At the ML-r2SCAN+rVV10 level, the BiOCl monolayer/Ir (111) interface shows an unrelaxed W$_{sep}$ of 0.43 J m⁻².

At the ML-r2SCAN meta-GGA level, a (110)-oriented surface of Ga$_7$C (C2/m) shows a vacuum work function of 4.24 eV.

According to ML-r2SCAN meta-GGA, SrCa2Y4O9 (R32) has an estimated band gap of 4.31 eV.

According to ML-r2SCAN meta-GGA, BaLa$_2$WO$_7$ (P2$_1$/c) has a bulk modulus B of 110 GPa.

At the ML-DFT (PBEsol) level, YRhAs (P6$_3$/mmc) shows an enthalpy of formation of -1.11 eV atom⁻¹.

At the ML-r2SCAN+rVV10 level, a-Mg$_{48}$Sn$_{18}$Te$_{34}$ (remark: a learned potential made the glass) shows a modulus of elasticity in tension of 40.5 GPa.

According to ML-r2SCAN meta-GGA, Y$_2$InAl$_8$ (P4/mmm) has an enthalpy of formation of -0.27 eV atom⁻¹.

At the ML-r2SCAN with HSE06 band edges level, a substitutional Y impurity at the Cd site in Cd$_2$ZnSe$_2$S (Cmc2$_1$) (in the growth environment that most promotes this defect) (remark: further charges may be stable) shows a defect formation energy E^f for a mid-gap Fermi level of 0.48 eV.

According to ML-r2SCAN meta-GGA, ZrAu$_2$Al$_2$ (Pma2) has an electron-phonon resistivity at 300 K of 27.9 μΩ·cm.

At the ML-r2SCAN+rVV10 level, the SnSe monolayer/Nb$_2$CS$_2$ interface shows an unrelaxed W$_{sep}$ of 0.43 J m⁻².

According to ML-r2SCAN meta-GGA, an isolated Rh solute atom in Au has a heat of solution with respect to the pure elemental solute of 0.53 eV.

According to ML-r2SCAN meta-GGA, TeV$_5$Ni$_6$ (Immm) has an estimated band gap of 0.00 eV.

At the ML-HSE06 hybrid DFT level, a (151)-oriented surface of Ba$_4$YPO$_8$ (Cmmm) (from the bulk band edges) shows an IP of 3.85 eV.

At the ML-r2SCAN with HSE06 band edges level, the O self-interstitial in Sm$_2$W$_3$O$_{12}$ (Pbcn) (in the growth environment that most promotes this defect) (remark: further charges may be stable) shows a defect formation energy E^f for a mid-gap Fermi level of 2.16 eV.

At the ML-r2SCAN meta-GGA level, C$_{12}$H$_{14}$O$_4$Zn (Cc) shows an electron effective mass m* of 5.9 m_e.

At the ML-r2SCAN+rVV10 level, Mg (0001)/Sr-terminated orthorhombic perovskite-structured SrHfO$_3$ (101) (remark: this method failed a lab check) shows an interfacial work of separation of 0.80 J m⁻².

At the ML-r2SCAN meta-GGA level, a (110)-oriented surface of La$_4$MgTi$_7$Sn$_4$ (F$\bar{4}$3m) shows a vacuum work function of 3.20 eV.

According to ML-r2SCAN+rVV10, a (20$\bar{3}$)-oriented surface of Sc$_5$GeO$_5$ (C2/m) has a surface energy of 1.16 J m⁻².

According to ML-r2SCAN+U+rVV10, Rb$_2$Np$_2$TlBiBr$_6$Cl$_6$ (P$\bar{1}$) has an electron effective mass m* of 7.4 m_e.

According to ML-r2SCAN+rVV10, BaHgSbCl (R$\bar{3}$m) has a m$_h$ of 0.69 m_e.

According to ML-r2SCAN with HSE06 band edges, antisite Sr on the Al sublattice in Sr$_3$AlN$_3$ (P2$_1$/m) (in the growth environment that most promotes this defect) (remark: further charges may be stable) has a defect formation energy E^f for a mid-gap Fermi level of 2.77 eV.

According to ML-r2SCAN meta-GGA, Y$_8$AlGa$_3$Cu$_4$Ge$_8$ (Pmm2) has an ω$_p$ of 2.90 eV.

At the ML-r2SCAN meta-GGA level, ScHfAg (P2$_1$/m) shows an ω$_p$ of 2.63 eV.

According to ML-r2SCAN meta-GGA, Zr$_4$Nb$_{15}$V$_3$Ru$_7$Rh (I4/mmm) has a shear modulus G of 78 GPa.